Estimates for ideal, clean interfaces

Crystal  Method  Remark  Result
interface between Ce(111) and CaMoO4(112) (scheelite type)  estimated r²SCAN+rVV10  this method failed a lab check: a work of adhesion's change between two substrates  ideal work of separation (W_sep) 2.05 J/m2
film of cubic HfW2(100) on monoclinic ScTaO4(110)  estimated r²SCAN+rVV10  this method failed a lab check: work of separation  separation work 2.18 J/m2